Output of a DFT surrogate for real and hypothetical materials (not calculations).

We ran ML-DFT-r2SCAN on SrAgP (Pnma) (at 300 K) and found that its coherence contribution to lattice thermal conductivity in percent is 8.3.
We ran ML-DFT-r2SCAN on orthorhombic Rb6MgCu10O10 (Immm) (calculated at 300 K) and found that its coherence contribution to lattice thermal conductivity in percent is 28.1.
We ran ML-DFT-r2SCAN on monoclinic NiCa3O4 (Cm) (calculated at 300 K) and found that its coherence contribution to lattice thermal conductivity in percent is 6.9.
We ran ML-DFT-r2SCAN on AlB3N4 (P-43m) (at 300 K) and found that its coherence contribution to lattice thermal conductivity in percent is 0.4.
When orthorhombic MgTa2P6O14 (Pmmm) (calculated at 300 K) is calculated with ML-DFT-r2SCAN, the coherence contribution to lattice thermal conductivity in percent is 13.4.
We ran ML-r2SCAN+U on monoclinic Lu3Al4CrGa6O21 (Cc) (calculated at 300 K) and found that its coherence contribution to lattice thermal conductivity in percent is 9.6.
We ran ML-DFT-r2SCAN on tetragonal Mg2SnSiAs4 (I-4) (calculated at 300 K) and found that its coherence contribution to lattice thermal conductivity in percent is 0.5.
We ran ML-DFT-r2SCAN on hexagonal AuNbS2 (P63/mmc) (calculated at 300 K) and found that its coherence contribution to lattice thermal conductivity in percent is 0.1.
We ran ML-r2SCAN+rVV10 on orthorhombic CaMnTe2 (Pbcm) (calculated at 300 K) and found that its coherence contribution to lattice thermal conductivity in percent is 11.4.
We ran ML-DFT-r2SCAN on rhombohedral Ca3IrO6 (R-3) (calculated at 300 K) and found that its coherence contribution to lattice thermal conductivity in percent is 4.6.
When triclinic TbCuSe2O8 (P-1) (calculated at 300 K) is calculated with ML-DFT-r2SCAN, the coherence contribution to lattice thermal conductivity in percent is 17.1.
We ran ML-DFT-r2SCAN on barite-type barium selenate (calculated at 300 K) and found that its coherence contribution to lattice thermal conductivity in percent is 38.3.
When SmAgTe2 (P-421m) (at 300 K) is calculated with ML-r2SCAN+rVV10, the coherence contribution to lattice thermal conductivity in percent is 14.2.
When tetragonal Ca3In2O6 (I4/mmm) (calculated at 300 K) is calculated with ML-DFT-r2SCAN, the coherence contribution to lattice thermal conductivity in percent is 25.0.
We ran ML-r2SCAN+U on monoclinic Na4Fe2O5 (P21/c) (calculated at 300 K) and found that its coherence contribution to lattice thermal conductivity in percent is 15.8.
When monoclinic GeRuS (P21/c) (calculated at 300 K) is calculated with ML-DFT-r2SCAN, the coherence contribution to lattice thermal conductivity in percent is 0.7.
When monoclinic Se4H8Br2CoO2 (C2/c) (calculated at 300 K) is calculated with ML-r2SCAN+rVV10, the coherence contribution to lattice thermal conductivity in percent is 28.1.
We ran ML-r2SCAN+rVV10 on tetragonal FeOBr (iron oxybromide) (P4/nmm) (calculated at 300 K) and found that its coherence contribution to lattice thermal conductivity in percent is 1.8.
When tetragonal BaCaZr2O6 (I4mm) (calculated at 300 K) is calculated with ML-DFT-r2SCAN, the coherence contribution to lattice thermal conductivity in percent is 35.3.
We ran ML-r2SCAN+U on tetragonal Ba3Co5AsC6O23 (I4mm) (calculated at 300 K) and found that its coherence contribution to lattice thermal conductivity in percent is 25.0.
We ran ML-DFT-r2SCAN on orthorhombic TaO(VO4) (Pna21) (calculated at 300 K) and found that its coherence contribution to lattice thermal conductivity in percent is 37.1.
We ran ML-DFT-r2SCAN on trigonal LaScTeO6 (P-31c) (calculated at 300 K) and found that its coherence contribution to lattice thermal conductivity in percent is 5.6.
We ran ML-DFT-r2SCAN on CuAlTeS (Cc) (at 300 K) and found that its coherence contribution to lattice thermal conductivity in percent is 1.2.
We ran ML-r2SCAN+rVV10 on hexagonal Ca2Y3Mn15Te15 (P63/m) (calculated at 300 K) and found that its coherence contribution to lattice thermal conductivity in percent is 21.2.
We ran ML-r2SCAN+U on orthorhombic Dy3MoO7 (P212121) (calculated at 300 K) and found that its coherence contribution to lattice thermal conductivity in percent is 28.4.
When orthorhombic ZrAs2S7 (Fddd) (calculated at 300 K) is calculated with ML-r2SCAN+rVV10, the coherence contribution to lattice thermal conductivity in percent is 12.5.
We ran ML-DFT-r2SCAN on orthorhombic SrB8O14 (Pbam) (calculated at 300 K) and found that its coherence contribution to lattice thermal conductivity in percent is 10.6.
We ran ML-DFT-r2SCAN on LaYO2(CN2) (P3m1) (at 300 K) and found that its coherence contribution to lattice thermal conductivity in percent is 6.9.
When orthorhombic BaCu(PO4)F (P212121) (calculated at 300 K) is calculated with ML-DFT-r2SCAN, the coherence contribution to lattice thermal conductivity in percent is 19.7.
When orthorhombic Be4ZrN4 (Pnma) (calculated at 300 K) is calculated with ML-DFT-r2SCAN, the coherence contribution to lattice thermal conductivity in percent is 6.9.
We ran ML-DFT-r2SCAN on LiHgAs (P4/nmm) (at 300 K) and found that its coherence contribution to lattice thermal conductivity in percent is 11.3.
We ran ML-r2SCAN+U on monoclinic NiPdGaF6 (C2/c) (calculated at 300 K) and found that its coherence contribution to lattice thermal conductivity in percent is 12.3.